These calculated values have been blurred a little, so none is exact

formula & space group & case & method & remark & result \\
\hline
4H-SiC & - & complex of Ge replacing a Si atom and interstitial F & approximate HSE06 & - & binding energy (Fermi level at the valence band's top) -0.09 eV \\
zinc-blende GaAs & F-43m & As substituting for Ga next to the V_Ga defect & approximate HSE06 & As_Ga–v_Ga can rearrange into a lower defect; v_Ga can rearrange into a lower defect & binding energy (positive if they attract) (As_Ga(+1) + v_Ga(-2) → As_Ga–v_Ga(-1)) 2.02 eV \\
SiGe, ordered as zinc blende (the real alloy is random) & - & O_i defect as a nearest neighbour of substitutional Sb on the Si site & approximate HSE06 & - & position of the +1/-1 level above the VBM 1.08 eV \\
wurtzite AlN & P63mc & nearest-neighbor pair of substitutional Y on the Al sublattice and a Hf atom occupying an Al site & approximate HSE06 & - & 0/-1 level, VBM-referenced 5.05 eV \\